Output of a DFT surrogate for real and hypothetical materials

We ran ML-r²SCAN with hybrid band edges on an a-Hf0.6Zr0.4O2/GaAs gate stack (remark: a learned potential made the glass; this method failed a lab check) and found that its band offset CBM(Hf0.6Zr0.4O2) − CBM(GaAs) is 1.82 eV.